These calculated values have been blurred a little, so none is exact.

In the approximate HSE06 description of Ti migration by the interstitial mechanism in YF3 (Pnma, orthorhombic, charge +4), the migration barrier along [0 1 0] is 1.50 eV.
For the E_m in the (0 0 1) plane for migration of the Co interstitial in hexagonal lanthanum(III) oxide (neutral charge state, unpaired electrons: 1), the approximate HSE06 value is about 0.22 eV.
Applied to migration of the Ta interstitial in orthorhombic yttrium trifluoride (2+ charge state, unpaired electrons: 1), approximate HSE06 gives the migration barrier along [0 1 0] as about 1.66 eV.
Q: What is the approximate r2SCAN migration barrier along [0 1 0] for Mg migration by the vacancy mechanism in NiSi (Pnma, orthorhombic, on Ni's site, paired with a vacancy of Ni) (remark: 2 of the search's elastic bands or relaxations gave no result, which could hide a lower path)? A: about 3.2 eV.
The approximate HSE06 functional places the three-dimensional migration energy for Br migration by the interstitial mechanism in ZnSe (F-43m, zinc-blende, charge +1) at about 0.9 eV.
If you need the three-dimensional migration energy for migration of the As interstitial in wurtzite aluminium nitride (1- charge state), approximate r2SCAN gives 1.46 eV.
Within the approximate r2SCAN approximation, the three-dimensional migration energy for V_O-mediated S_O diffusion in bixbyite yttrium(III) oxide (2+ charge state) takes the value about 2.7 eV.
What does approximate HSE06 give for the migration barrier along [0 0 1] of migration of the Al interstitial in polar orthorhombic hafnium dioxide (1+ charge state)? about 2.1 eV.
Property: three-dimensional migration energy; system: V_As-mediated Te_As diffusion in zinc-blende boron monoarsenide (2- charge state) (remark: In r2SCAN the search met a form with two or more host atoms on other elements' sites, 8.0 eV under the path's top; The r2SCAN search in 64 sites also met a path whose top is at only about 7.8 eV; The program warned of excitonic_instability at the lowest form or on the highest hop, so an electronic state may not be the lowest); approximate HSE06 value: 9.37 eV.
In this work, the three-dimensional migration energy for migration of the C interstitial in diamond-cubic germanium (neutral charge state, unpaired electrons: 2) at the approximate HSE06 level is about 1.0 eV.
As for migration of the Sb interstitial in hexagonal boron nitride (1- charge state) (remark: The lowest form's or the saddle's largest moves, in the smaller cell and then in HSE06, add up to over 0.8 Å, so HSE06's value is less sure), the E_m in the (0 0 1) plane with approximate r2SCAN comes out at 0.4 eV.
The approximate r2SCAN value of the migration barrier along [0 0 1] for migration of the Pt interstitial in α-quartz silicon dioxide (2+ charge state) is 0.31 eV.
Note on Co migration by the interstitial mechanism in Ga2O3 (C2/m, β-phase, charge +3) (remark: r2SCAN's barrier changed by -0.31 eV from the smaller supercell to the larger, so it may not be converged in the cell's size; At the highest saddle the closed shell isn't the lowest electronic state; If the spin changes on the way, to 4 unpaired electrons, the barrier in r2SCAN in the smaller cell could be as low as 1.05 eV; In r2SCAN, in the smaller cell, this record's own spin lies at only 0.96 eV at the highest saddle of the path with 4 unpaired electrons; If the spin changes on the way, to 2 unpaired electrons, the barrier in r2SCAN could be as low as 0.83 eV; If the spin changes on the way, to 2 unpaired electrons, the barrier in HSE06 could be as low as 0.78 eV; In r2SCAN, in the smaller cell, this record's own spin lies at only 0.80 eV at the highest saddle of the path with 2 unpaired electrons): migration barrier along [0 1 0] with approximate r2SCAN is 1.8 eV.
We report the approximate r2SCAN migration barrier along [0 0 1] for migration of the Li interstitial in rutile titania (1+ charge state) (remark: The lowest form's or the saddle's largest moves, in the smaller cell and then in HSE06, add up to over 0.8 Å, so HSE06's value is less sure) as about 0.5 eV.
